Surrogate-model predictions

Task: estimate the estimated HSE06 result for a defect pair of lithium in an interstitial position and iron at the hafnium position in monoclinic hafnia in P2₁/c.
Answer: pairing energy (neutral pair from neutral constituents, energy cost of separating the pair) 5 eV

Q: What does ML-HSE06 give for a defect pair of niobium at the tungsten position and germanium at the tungsten position in 2H-tungsten disulphide in P6₃/mmc?
A: The pairing energy (neutral pair from neutral constituents, energy cost of separating the pair) is -0.09 eV.

Q: What does estimated HSE06 give for interstitial Be next to interstitial Be in alpha-Al2O3 in R-3c?
A: The pairing energy (Beᵢ•• + Beᵢ•• ⇌ (Beᵢ-Beᵢ)••••, energy cost of separating the pair) is -1.14 eV.

Q: What does ML-estimated HSE06 give for a defect pair of tellurium at the phosphorus position and strontium at the indium position in zinc-blende indium(III) phosphide?
A: The pairing energy (Sr(In)′ + Te(P)• ⇌ (Sr(In)-Te(P))×, energy cost of separating the pair) is 0.42 eV.

Q: What does ML-HSE06 give for a defect pair of potassium in an interstitial position and beryllium at the silicon position in 4H-silicon carbide?
A: The pairing energy (Be(Si)′′ + Kᵢ• ⇌ (Be(Si)-Kᵢ)′, energy cost of separating the pair) is 1.7 eV.

Task: estimate the ML-HSE06 result for a defect pair of a silicon vacancy defect and sulfur at the germanium position in zinc-blende Si₀.₅Ge₀.₅ (an ordered alloy).
Answer: pairing energy (neutral pair from neutral constituents, energy cost of separating the pair) 2.96 eV

Task: estimate the ML-predicted HSE06 result for Na on Zn's site next to O on S's site in zinc-blende ZnS in F-43m.
Answer: pairing energy (neutral pair from neutral constituents, energy cost of separating the pair) 1.4 eV

Task: estimate the ML-estimated HSE06 result for a defect pair of vanadium in an interstitial position and an aluminum substitutional in diamond cubic silicon in Fd3̄m.
Answer: pairing energy (Al(Si)′ + vanadiumᵢ•• ⇌ (Al(Si)-vanadiumᵢ)•, energy cost of separating the pair) 1.17 eV

Q: What does ML-HSE06 give for a defect pair of chlorine in an interstitial position and fluorine at the oxygen position in bixbyite indium(III) oxide in Ia3̄?
A: The pairing energy (neutral pair from neutral constituents, energy cost of separating the pair) is -0.25 eV.

Q: What does ML-predicted HSE06 give for interstitial Cu next to interstitial Na in monoclinic ZrO2 in P21/c?
A: The pairing energy (Cuᵢ′ + Naᵢ• ⇌ (Cuᵢ-Naᵢ)×, energy cost of separating the pair) is 0.58 eV.

Q: What does ML-HSE06 give for a defect pair of fluorine at the nitrogen position and bromine at the nitrogen position in alpha-gallium(III) nitride?
A: The pairing energy (Br(N)× + F(N)× ⇌ (Br(N)-F(N))×, energy cost of separating the pair) is 0.9 eV.

Q: What does ML-estimated HSE06 give for a defect pair of fluorine in an interstitial position and a nitrogen substitutional in diamond-cubic germanium in Fd3̄m?
A: The pairing energy (Fermi level at the conduction band minimum, energy cost of separating the pair) is 0.31 eV.